These calculated values have been blurred a little, so none is exact.

The approximate HSE06 transition level below conduction band (-4/-6) for the C(Al)–Ca(Al) complex in α-Al2O3 (remark: C_Al–Ca_Al(-4) has rearranged away from the named sites; the host may rearrange around C_Al–Ca_Al(-4); C_Al–Ca_Al(-4) may not be converged; C_Al–Ca_Al(-6) can rearrange into a lower defect; C_Al–Ca_Al(-6) has rearranged away from the named sites; the host may rearrange around C_Al–Ca_Al(-6); C_Al–Ca_Al(-6) may not be converged) is 0.57 eV.
Here the transition level below conduction band (+1/0) for the Al(Si)–Cr(i) complex in c-Si is given by approximate HSE06 as 0.68 eV.
Going by approximate HSE06, the transition level below conduction band (0/-1) for the Ca(Al)–N(O) complex in alpha-Al2O3 (R-3c) should be about 5.81 eV.
This section concerns Ga on In's site next to N on O's site in bixbyite In2O3 (Ia-3), whose transition level below conduction band (+1/0) in approximate HSE06 is about 0.7 eV.
We report the approximate HSE06 transition level below conduction band (-2/-3) for the P(S)–V(Mo) complex in 2H-MoS2 (P6_3/mmc) (remark: P_S–v_Mo(-3) may not be converged; P_S–v_Mo can rearrange into a lower defect) as 0.0 eV.
The approximate HSE06 functional places the transition level below conduction band (0/-1) for Au on Si's site next to interstitial Mn in diamond cubic Si (Fd-3m) at about 1.03 eV.
Density functional theory with approximate HSE06 puts the transition level below conduction band (+1/0) for Li on Zn's site next to Zn on Ga's site in InGaZnO4 (P2/m, an ordered alloy) at 2.78 eV.
When the N(O)–V(Sc) complex in cubic Sc2O3 is treated with approximate HSE06, the transition level below conduction band (+1/0) is about 3.31 eV.
In approximate HSE06, the transition level below conduction band (0/-1) associated with the Ga(As)–Si(As) complex in zinc blende GaAs (F-43m) is 1.1 eV.
The approximate HSE06 transition level below conduction band (+4/+3) for Hf on In's site next to W on In's site in InGaZnO4 (P2/m, an ordered alloy) (remark: Hf_In–W_In(+4) may not be converged) is about 0.66 eV.
